Estimates, from a fitted model

Columns: ML-estimated elastic stiffness c_11 [GPa]; ML-estimated compression modulus [GPa]; ML-estimated thermal conductivity [W/(m K)]; ML-estimated formation enthalpy [eV/atom]
CaP3, 110 53 3.48 -0.70
Fe0.8Os0.2, 280 204 33.9 0.06
Mo3Sb6.6Te0.4, 180 113 4.26 -0.11
Mn2PtSn, 140 116 8.1 -0.39
TiGe, 230 135 7.8 -0.68
Mn2.43Fe0.47Ca0.12Ga0.01Al1.97Si3O12, 310 178 4.25 -2.93
NbBi, 150 92 4.82 -0.08
NbCo (Pm-3m), 260 205 31.1 -0.16
K3Sm, 7.5 5.3 20.0 0.10
LaRu4Si12, 280 168 6.3 -0.49
Be0.2Zn0.8O, 230 153 13.7 -2.06
In1.86Fe0.14O3, 250 179 6.6 -1.86
Li3Ge4BiH4O9, 71 40.1 1.56 -1.52
Sc3P7, 170 92 6.4 -0.97
HfSn2Pt, 180 131 13.2 -0.70
Ni2.736N0.304Al0.88Ta0.08, 250 194 11.1 -0.42
F, 6.3 4.01 2.33 -0.22
Al2Ge, 120 71 41.3 -0.06
TmP, 220 99 9.8 -1.74
K6Cd3P4, 43 23.5 1.68 -0.44
LaCo4Mg12, 90 58 9.2 -0.06
Ag6CdO4, 100 85 1.29 -0.36
Er0.2889O3P0.0443Rh1.6371, 360 231 6.2 -1.47
Fe2.925Ca0.081Mg0.069Al1.9Ge0.3Si2.7O12, 300 178 3.98 -2.70
Cs2AgBiF6, 73 43.8 0.57 -2.38
Ba0.8Sr0.2, 16 9.8 10.0 -0.03
MgSn2, 67 42.1 29.6 -0.14
Nd2V9In3Ni10Sn2, 200 136 3.29 -0.28
SeF6, 9 6.9 1.47 -1.62
Rb3Tl2Cd3Cl15, 24 14.3 0.68 -1.42
Ga8S, 90 57 21.3 -0.20
TmZnSn, 140 69 15.1 -0.58